About these data: all values are estimated by a machine-learned model of the named method and are neither calculated nor measured. Some random noise has been added.

In surrogate r2SCAN, the dopant segregation energy (positive if the dopant prefers the semiconductor interior to every interface site) associated with the platinum interstitial at the silicon(100) face beneath a layer of lithium (bcc) (remark: an idealized interface) is -2.8 eV.
If surrogate r2SCAN is used for the molybdenum(110)/rock salt-structured zirconium carbide (110) interface after the addition of zirconium at a dose of 1.1e15 cm^-2 (remark: not checked against measurements), the resulting work of separation (relaxed separated slabs minus the joined interface, per unit area, with the impurity on its preferred side) is 3.3 J m⁻².
Question: For an interface holding zirconium at a dose of 7.2e14 cm^-2 between yttrium(0001) and anti-CdI2-structured tantalum hemicarbide (011̄1) (remark: not checked against measurements), what is the interfacial work of separation (both surfaces relaxed, impurity retained by the one that binds it more strongly) in surrogate r2SCAN? Answer: 2.1 J m⁻².
Question: For the tungsten–nickel complex (Wᵢ–Niᵢ) in rutile SnO₂, what is the Eb (neutral pair from neutral constituents, > 0 is attractive) in surrogate HSE06? Answer: 0.2 eV.
In surrogate r2SCAN, the segregation energy (minimum dopant energy over interface sites minus its energy within the semiconductor) associated with magnesium substituting for Si sitting between the a-Ta₀.₉Nb₀.₁O₂.₅ film and the silicon(100) surface (remark: an idealized interface; a learned potential made the glass) is about -1.76 eV.
